Surrogate-model predictions

Formula, Theory, Remark, Work of separation [J/m²]
cubic YH2(110)/β-WP2(021) junction, ML-r²SCAN+rVV10, -, 2.14
I-42d CuBS2(101) on P2/c InNbO4(110), ML-r²SCAN+rVV10, -, 0.96
rock-salt InTe(110)/tetragonal CuGaS2(110) junction, ML-r²SCAN+rVV10, this method failed a lab check: work of separation, 0.58
tetragonal Ta2Se(001)/4H-CdBr2(0001) [4H polytype] junction, ML-r²SCAN+rVV10, this method failed a lab check: work of separation, 0.32